Rough figures, taken from calculations and perturbed at random

The 0 state of Pd in interstitial configuration in AlAs (zinc-blende) was studied in approximate r2SCAN (remark: The lowest form's or the saddle's largest moves, in the smaller cell and then in HSE06, add up to over 0.8 Å, so HSE06's value is less sure), where its hopping barrier for long-range diffusion (in all three dimensions) equals 0.1 eV.
Diffusing O interstitials in rock-salt TiN was studied in approximate r2SCAN, where its migration energy (in all three dimensions) equals 1.25 eV.
Zinc migration by the interstitial mechanism in La2O3 in P-3m1 (hexagonal, charge 0) was studied in approximate r2SCAN, where its energy barrier for diffusion (excluding formation) (within the (0 0 1) plane) equals 1.3 eV.
Within approximate r2SCAN, interstitially diffusing La [+3] in wurtzite BeO is found to have a rate-limiting migration barrier (in all three dimensions) of 2.61 eV.
Within approximate HSE06, interstitial Zr in the +2 charge state in Al2O3 (corundum) is found to have a kinetic barrier to long-range diffusion (along [0 0 1]) of 2.6 eV.
Fe_i carrying total charge +3 in GeO2 (α-quartz, unpaired electrons: 5) was studied in approximate r2SCAN, where its diffusion barrier (along [0 0 1]) equals 0.43 eV.
The In interstitial, q = +3 in TiO2 in P42/mnm (rutile) was studied in approximate r2SCAN (remark: In r2SCAN a form with the displaced host atom further from the guest, or the host further rearranged, lies up to 0.5 eV below the lowest compact form), where its hopping barrier for long-range diffusion (in all three dimensions) equals 0.75 eV.
The +3 state of interstitially diffusing In in Sc2O3 in Ia-3 (bixbyite) was studied in approximate HSE06, where its migration enthalpy (in all three dimensions) equals 1.95 eV.
Cu migration by the vacancy mechanism in ZnSe in F-43m (zinc-blende, on Zn's site, paired with a vacancy of Zn, charge -3) was studied in approximate r2SCAN (remark: The guest and the vacancy have formal charges of one sign, so they may repel, and be kept together only by the definition), where its migration barrier (in all three dimensions) equals 1.01 eV.
In_i, q = +1 in bulk hexagonal BN was studied in approximate r2SCAN, where its long-range migration barrier (within the (0 0 1) plane) equals 0.35 eV.
Within approximate r2SCAN, Zr atom at an interstitial site in charge state +2 in CaF2 (fluorite-type, unpaired electrons: 2) (remark: r2SCAN's barrier changed by -0.58 eV from the smaller supercell to the larger, so it may not be converged in the cell's size; The lowest form's or the saddle's largest moves, in the smaller cell and then in HSE06, add up to over 0.8 Å, so HSE06's value is less sure) is found to have a migration enthalpy (in all three dimensions) of 3.01 eV.
Within approximate r2SCAN, the -4 state of Ti substituting Hf and migrating via a Hf vacancy in polar orthorhombic HfO2 is found to have a rate-limiting migration barrier (along [0 0 1]) of 1.85 eV.
Within approximate HSE06, Ag interstitial in charge state +1 in Y2O3 in Ia-3 (bixbyite) is found to have a rate-limiting migration barrier (in all three dimensions) of 0.76 eV.
Within approximate r2SCAN, S_O + V_O complex [+2] in MgO (rock-salt) is found to have a kinetic barrier to long-range diffusion (in all three dimensions) of 2.07 eV.
Vacancy-mediated Y_B (V_B partner) in the -3 charge state in zinc-blende BAs was studied in approximate r2SCAN (remark: In r2SCAN the search met a form with two or more host atoms on other elements' sites, 1.8 eV under the path's top), where its migration enthalpy (in all three dimensions) equals 3.38 eV.
F_O with a neighbouring V_O, q = +3 in In2O3 (bixbyite) was studied in approximate r2SCAN (remark: The guest and the vacancy have formal charges of one sign, so they may repel, and be kept together only by the definition), where its diffusion barrier (in all three dimensions) equals 1.2 eV.
Within approximate r2SCAN, the Ca_Zn–V_Zn complex, q = -2 in ZnS in F-43m (zinc-blende) (remark: The r2SCAN search in 216 sites also met a path whose top is at only about 1.3 eV) is found to have a migration barrier (in all three dimensions) of 1.39 eV.
Interstitial Ge, q = 0 in HfSiO4 in I41/amd (zircon-type) was studied in approximate HSE06 (remark: The lowest form's or the saddle's largest moves, in the smaller cell and then in HSE06, add up to over 0.8 Å, so HSE06's value is less sure), where its rate-limiting migration barrier (along [0 0 1]) equals 0.12 eV.
Co_Au with a neighbouring V_Au in Au in Fm-3m (fcc) was studied in approximate r2SCAN, where its migration barrier (in all three dimensions) equals 0.54 eV.
Within approximate r2SCAN, the 0 state of Co(i) in bulk 2H-WS2 (unpaired electrons: 1) is found to have a diffusion barrier (within the (0 0 1) plane) of 0.69 eV.
C migration by the interstitial mechanism in Y3Al5O12 in Ia-3d (garnet, charge +4) was studied in approximate r2SCAN, where its migration enthalpy (in all three dimensions) equals 2.16 eV.
He_i(0) in Si (diamond-cubic) was studied in approximate HSE06, where its activation energy for migration (in all three dimensions) equals 0.69 eV.
The +2 state of diffusing Cu interstitials in tetragonal SrTiO3 (unpaired electrons: 1) was studied in approximate r2SCAN, where its long-range migration barrier (in all three dimensions) equals 2.25 eV.
The Fe interstitial in charge state +1 in β-Si3N4 (unpaired electrons: 3) was studied in approximate r2SCAN, where its migration barrier (along [0 0 1]) equals 0.55 eV.
Within approximate r2SCAN, diffusing Mo interstitials in charge state +3 in GaN in P63mc (wurtzite, unpaired electrons: 3) (remark: If the spin changes on the way, to 1 unpaired electrons, the barrier in r2SCAN could be as low as 1.70 eV; If the spin changes on the way, to 1 unpaired electrons, the barrier in HSE06 could be as low as 1.93 eV) is found to have an energy barrier for diffusion (excluding formation) (within the (0 0 1) plane) of 2.14 eV.
Within approximate r2SCAN, interstitial S diffusion in SiC in P63mc (4H, charge +2, unpaired electrons: 2) (remark: The search reached its limit of time before it had tried every likely hop, so a lower path is likelier than usual; In r2SCAN, with 0 unpaired electrons, a form that isn't compact lies up to 1.0 eV below the one that the barrier counts from; In r2SCAN, in the spin of this record, a form with the displaced host atom further from the guest, or the host further rearranged, lies up to 0.4 eV below the lowest compact form; If the spin changes on the way, to 0 unpaired electrons, the barrier in r2SCAN could be as low as 2.37 eV; If the spin changes on the way, to 0 unpaired electrons, the barrier in HSE06 could be as low as 2.30 eV) is found to have a migration energy (within the (0 0 1) plane) of 2.88 eV.
Within approximate HSE06, P on interstitial sites in charge state +5 in ZrSiO4 (zircon-type) (remark: r2SCAN's barrier changed by -0.30 eV from the smaller supercell to the larger, so it may not be converged in the cell's size; In r2SCAN a form with the displaced host atom further from the guest, or the host further rearranged, lies up to 0.6 eV below the lowest compact form) is found to have a diffusion barrier (along [0 0 1]) of 1.52 eV.
Mobile interstitial Pt, q = 0 in SiO2 (α-quartz) was studied in approximate r2SCAN, where its migration barrier (along [0 0 1]) equals 0.9 eV.
Within approximate HSE06, the +3 state of Ru_i in SnO2 (rutile, unpaired electrons: 1) (remark: r2SCAN's barrier changed by -0.32 eV from the smaller supercell to the larger, so it may not be converged in the cell's size; If the spin changes on the way, to 3 unpaired electrons, the barrier in r2SCAN could be as low as 1.95 eV; If the spin changes on the way, to 3 unpaired electrons, the barrier in HSE06 could be as low as 2.03 eV) is found to have a migration barrier (along [1 -1 0]) of 2.68 eV.
Within approximate r2SCAN, Ni interstitial with charge +2 in Ga2O3 (β-phase, unpaired electrons: 2) is found to have a kinetic barrier to long-range diffusion (along [0 1 0]) of 0.91 eV.
Within approximate r2SCAN, the +1 state of interstitial Ga atoms in Si2N2O (orthorhombic) is found to have a migration barrier (along [0 0 1]) of 0.38 eV.
Within approximate r2SCAN, F_int in Ru (hcp) is found to have a diffusion barrier (along [0 0 1]) of 0.45 eV.